- CsTl4Al5Ge5O20 [P-4, #81]: ML-HSE06 electronic permittivity 2.85
- CsBS2 [R-3c]: ML-r2SCAN electronic permittivity by r2SCAN 3.22
- SbAsO4 [Pna2_1, #33]: ML-r2SCAN electronic permittivity by r2SCAN 3.96
- CaYMgNbO6 [Cm, #8]: ML-HSE06 electronic permittivity 3.92
- CsLiCdSe2 [I-4m2, #119]: ML-r2SCAN electronic permittivity by r2SCAN 4.73
- Ca2MnWN4 [Pbca, #61]: ML-r²SCAN and HSE06 electronic permittivity 5.45
- Nb3PoBr3Cl4 [P3m1]: ML-r2SCAN electronic permittivity by r2SCAN 6.26
- LiY3MgCl12 [Cm]: ML-HSE06 electronic permittivity 2.73
- SbB3O6 [P6_3, #173]: ML-HSE06, on the structure from r²SCAN+rVV10 electronic permittivity in HSE06 3.26
- GdCuOS [P4/nmm, #129]: ML-HSE06 electronic permittivity 6.15
- Al2V7BiO16 [C2/m, #12]: ML-r²SCAN+U and HSE06 electronic permittivity 5.55
- magnesium metaborate (MgB2O4) [I-42d, #122]: ML-HSE06, on the structure from r²SCAN+U electronic permittivity 2.79
- Pd2SiO4 [Pnma, #62]: ML-r2SCAN electronic permittivity by r2SCAN 5.69
- Ba7Nb2InCl3F22 [P1, #1]: ML-r2SCAN electronic permittivity by r2SCAN 2.65
- BaCu2Se2 [Fddd, #70]: ML-r²SCAN and HSE06 electronic permittivity 7.66
- CsHoSe2 [R-3m, #166]: ML-r2SCAN electronic permittivity by r2SCAN 5.08
- Ra3BO4F [I4/mcm, #140]: ML-r2SCAN electronic permittivity 3.34
- MgHg2Ca2Te5 [I-4m2, #119]: ML-r²SCAN and r²SCAN+rVV10 electronic permittivity 7.41
- sodium bromate (NaBrO3) [R3m, #160]: ML-r2SCAN electronic permittivity 2.72
- Cs3RbBi12S20 [P-1]: ML-r²SCAN and r²SCAN+rVV10 electronic permittivity 8.4
- lanthanum orthoborate (LaBO3) [P-1, #2]: ML-HSE06 electronic permittivity 3.33
- Sc3InGe2Te2O8 [I-42m, #121]: ML-r2SCAN electronic permittivity 5.91
- BiScIrO6 [P312]: ML-r²SCAN and r²SCAN+rVV10 electronic permittivity 11.5
- Ag3PbNbO5 [Cm, #8]: ML-HSE06 electronic permittivity 5.60
- Sr2CoTeO6 [P2_1/c, #14]: ML-HSE06 electronic permittivity 3.78
- Ca2HfSnO6 [P2_1/c, #14]: ML-r2SCAN electronic permittivity by r2SCAN 3.94
- KLiBeH2F2 [P1, #1]: ML-r2SCAN electronic permittivity 2.20
- Y2HfO5 [C2/m, #12]: ML-r2SCAN electronic permittivity 3.91
- CsAlZnPb2F10 [Pnma, #62]: ML-r2SCAN electronic permittivity by r2SCAN 2.63
- K2In2Se3 [C2/m, #12]: ML-r2SCAN electronic permittivity by r2SCAN 5.42
- magnesium ditantalate (MgTa2O6) [Imm2, #44]: ML-r2SCAN electronic permittivity 4.75
- CaIn2I8 [C2/m, #12]: ML-r2SCAN electronic permittivity by r2SCAN 3.97